Estimated by a model fitted to DFT

ML-predicted HSE06 gives Li occupying one Al site and Mn on the Al sublattice side by side in wurtzite AlN (P63mc) a fixed-charge binding energy for Li_Al(-2) + Mn_Al(0) → Li_Al–Mn_Al(-2) of 0.35 eV.
ML-estimated HSE06 gives Zn at a site normally held by Ga with Cd on the Ga sublattice as its nearest neighbour in beta-Ga2O3 a charge-conserving binding energy for Cd_Ga(0) + Zn_Ga(0) → Cd_Ga–Zn_Ga(0) of 0.47 eV.
ML-predicted HSE06 predicts that substitutional C on the Hf site as a nearest neighbour of substitutional W on the Hf site in baddeleyite-type HfO2 has a binding energy associated with C_Hf(0) + W_Hf(+2) → C_Hf–W_Hf(+2) of 1 eV.
ML-HSE06 predicts that a complex of a beryllium atom occupying an aluminum site and a hydrogen atom at an interstitial site in α-Al2O3 has a binding energy (positive if they attract) (Fermi level at the conduction band's bottom) of -0.3 eV.
ML-predicted HSE06 predicts that the O_As-Ni_i pair in zinc-blende GaAs has a neutral complex dissociation energy of 0.57 eV.
ML-estimated hybrid DFT (HSE06) predicts that a complex of interstitial vanadium and interstitial fluorine in diamond (C) has a pairing energy for (F_i-vanadium_i)^- from F_i^- + vanadium_i^0 (positive = bound) of 1.16 eV.
ML-estimated HSE06 gives S replacing a C atom next to interstitial Na in 3C-SiC a binding energy (attraction positive) for S_C(+2) + Na_i(+1) + 2 e⁻ → S_C–Na_i(+1) of -0.4 eV.
surrogate HSE06 predicts that the 1NN complex of the Mg_In substitutional defect with interstitial Cr in bixbyite In2O3 (Ia-3) has a binding energy associated with Mg_In(-1) + Cr_i(+2) → Mg_In–Cr_i(+1) of 1.43 eV.
ML-HSE06 gives Ga at a Zr site paired with substitutional La on the Hf sublattice in HfZrO4 (Pc) (an ordered alloy) a reaction energy gain for Ga_Zr(-1) + La_Hf(-1) → Ga_Zr–La_Hf(-2) of 0.13 eV.
surrogate HSE06 gives a nearest-neighbor pair of Si at an O site and Sc at a Zn site in crystalline InGaZnO4, with Ga and Zn ordered in rows a pair binding energy at total charge +3 of -0.53 eV.
surrogate HSE06 gives substitutional Mg on the Ce site as a nearest neighbour of an extra Cu atom between lattice sites in ceria (CeO2) (Fm-3m) a binding energy (attraction positive) for Mg_Ce(-1) + Cu_i(+2) → Mg_Ce–Cu_i(+1) of 1.59 eV.
surrogate HSE06 gives a nickel interstitial beside substitutional beryllium on the zirconium sublattice in baddeleyite (ZrO2) a binding energy associated with Be_Zr(-2) + Ni_i(+2) → Be_Zr–Ni_i(0) of 2.38 eV.